Crystal	Theory	Remark	Threshold voltage shift [V]
(Nd,Nb)Ox-inserted amorphous SiO2/HfO2 (inserted cations: 50% Nd, 50% Nb)	ML-DFT-r2SCAN	a learned potential made the glass; this method failed a lab check; the HfO2 is largely crystalline	-0.311
(La,Lu)Ox-inserted amorphous SiO2/HfO2 (inserted cations: 50% La, 50% Lu)	ML-DFT-r2SCAN	a learned potential made the glass; this method failed a lab check; the HfO2 is largely crystalline	-0.449